About these data: all values are estimated by a machine-learned model of the named method and are neither calculated nor measured. Some random noise has been added.

At the ML-HSE06 level, the interstitial binding energy (relative to the existing neutral cluster and a distant neutral interstitial, positive if bound) for the complex formed when an extra Ta atom between lattice sites joins a monovacancy with one Te substituted in its first shell in Ge (Fd-3m) is 2.9 eV.
Evaluating the interfacial work of separation (both surfaces relaxed, impurity retained by the one that binds it more strongly) for an interface holding 6.9 H atoms per square nanometre between Al(111) and B-ended aluminium diboride-type TaB2(0001) (remark: not checked against measurements) with ML-r2SCAN gives 0.74 J/m².
At the ML-HSE06 level, the neutral binding energy (referenced to the two isolated neutral defects, positive if pairing is favoured) for monolayer MoS2 with F on the S sublattice sitting right next to In on the Mo sublattice is 2.2 eV.
Within the ML-r2SCAN approximation, the dopant segregation energy (best interface site relative to the semiconductor interior, negative if the interface is preferred) for a single Bi atom replacing Si at the interface of Si(110) with an overlayer of Ti3Rh5 (relaxed from COD 1523696) (remark: an idealized interface) takes the value -1.62 eV.
In the case of Si (Fd-3m) containing an extra N atom between lattice sites and Ca on the Si sublattice as nearest neighbours, the neutral complex binding energy from ML-HSE06 is 2.15 eV.
The predicted pairwise binding energy for the O-on-Se substitution next to a single Na adatom in monolayer WSe2 (remark: all defects neutral), using ML-HSE06, is 1.4 eV.
When a pair of adjacent defects in Si comprising a substitutional Re atom and the La_Si substitutional defect is treated with ML-HSE06, the complex binding energy (sum of the two neutral formation energies minus that of the neutral pair) is about 2.6 eV.
Applied to a defect pair in C (Fd-3m) with the Ni interstitial next to the Zr-on-C substitution, ML-HSE06 gives the binding energy (separated minus paired, all defects neutral) as 1.92 eV.
The short answer is that the ML-HSE06 neutral binding energy (referenced to the two isolated neutral defects, positive if pairing is favoured) for one B atom in an interstitial position and an extra C atom between lattice sites on neighbouring sites in ZnTe is 4.5 eV.
The ML-HSE06 value of the defect-defect binding energy for the Ru_i defect and one Na atom in place of a host Si atom on neighbouring sites in SiGe, ordered as zinc blende (the real alloy is random) (remark: all defects neutral) is 2.56 eV.
Next is TaN-ended ε-TaN-type TaN(11-21) covered first with C at a coverage of 2.00 ML and then with Sb(0001) (remark: this method has passed no lab check, and failed one on pairs that react), where ML-r2SCAN+rVV10 puts the impurity-modified work of separation at about 0.40 J/m2.
System: P at a site normally held by Cu and an interstitial Cu atom side by side in cuprite Cu2O; functional: ML-HSE06; complex binding energy (sum of the two neutral formation energies minus that of the neutral pair): 1.7 eV.
Going by ML-HSE06, the association energy (energy released on pairing, with all species neutral) for an extra Ti atom between lattice sites and a single vanadium interstitial on neighbouring sites in Ge should be 1.7 eV.
Applied to the C interstitial next to one Ag atom in an interstitial position in La2O3 (P-3m1), ML-HSE06 gives the pairing energy (isolated neutral defects minus neutral pair, positive if bound) as 3.37 eV.
